Surrogate-model predictions

## SiC, Mg on the C site paired with a C vacancy [+2], 4H
ML-predicted HSE06 results
activation energy for migration: 5.06 eV

## monoclinic HfO2, Ta on the Hf sublattice and a single Nb atom replacing Hf on neighbouring sites
ML-estimated HSE06 results
binding energy in the neutral charge state: 0.37 eV

## α-Al2O3, Nb on the Al site paired with substitutional Ta on the Al sublattice
surrogate HSE06 results
remark: shallow levels aren't counted
distance of the +1/0 level below the conduction band: 2.34 eV

## silicon, Mn_i-Si_i pair
ML-estimated HSE06 results
binding energy (positive if they attract) (Fermi level at mid-gap): 2.13 eV

## wurtzite GaN (P63mc), substitutional Br on the N site and As on the N sublattice on neighbouring sites
ML-predicted HSE06 results
binding energy (Fermi level at mid-gap): 0.06 eV